A fitted model's guesses for possibly hypothetical materials.

When Pb7BiTe8 (space group Fm-3m) is calculated with ML-r2SCAN meta-GGA, the imaginary part of the interband dielectric function at 1.5 eV is 26.3.

When NiAu3Sb8 (space group R-3) is calculated with ML-r2SCAN+rVV10, the imaginary part of the interband dielectric function at 1.5 eV is 42.2.

We ran ML-r2SCAN meta-GGA on triclinic Mg2In3Sn2 (space group P-1) and found that its imaginary part of the interband dielectric function at 1.5 eV is 39.9.

When trigonal In2AgZn3 (space group P-3m1) is calculated with ML-r2SCAN meta-GGA, the imaginary part of the interband dielectric function at 1.5 eV is 31.0.

We ran ML-r2SCAN meta-GGA on monoclinic Ag2Mg (space group C2/m) and found that its imaginary part of the interband dielectric function at 1.5 eV is 5.36.

We ran ML-r2SCAN meta-GGA on orthorhombic Au4Bi (space group Imma) and found that its imaginary part of the interband dielectric function at 1.5 eV is 33.3.

We ran ML-r2SCAN meta-GGA on AlZn6Ca (space group P-6m2) and found that its imaginary part of the interband dielectric function at 1.5 eV is 36.3.

When orthorhombic CaLaNiCo (space group Amm2) is calculated with ML-r2SCAN meta-GGA, the imaginary part of the interband dielectric function at 1.5 eV is 24.5.